Surrogate-model predictions

With estimated r²SCAN+rVV10, we obtain for a film of F4̄3m NiMnSb(100) on I4/mcm ditantalum silicide (101) a work of separation of 3.97 J/m².
Calculations on a film of Cmcm BaPd(010) on Fm3̄m indium monotelluride (111) with estimated r²SCAN+rVV10 yield a work of separation of 1.25 J/m².
Calculations on lithium(110) on top of N-terminated Ti₃AlN(111) (antiperovskite structure) with estimated r²SCAN+rVV10 (remark: this method has passed no lab check, and failed one on pairs that react) yield a work of separation of 2.08 J/m².
With estimated r²SCAN+rVV10, we obtain for a film of I4/mcm Ta₂Ni(110) on P6₃/mmc potassium phosphide (0001) (remark: this method failed a lab check: work of separation) a work of separation of 0.99 J/m².